Estimates, from a fitted model

ML-estimated bulk modulus [GPa]
CaFe2 = 78
Ca3H2Si = 40
FeCuH4ClO4 = 40
B10Ti3V = 240
BrClSr = 35
Ba2Cl2O14Sr5 = 80
Er2Ti1.9Nb0.1O7 = 200
Mn1.96Zn0.04SnW = 120
Ce0.4La0.6Zn0.8Sb2 = 64
F4NiRb2 = 45
Ga6P = 59
CrTa0.98Nb0.02F7 = 28
B9Co2Ni5 = 250
MoPdRu1.84Pt0.16 = 280
MoTaV (Im-3m) = 230
Ho2Zn4N6C = 130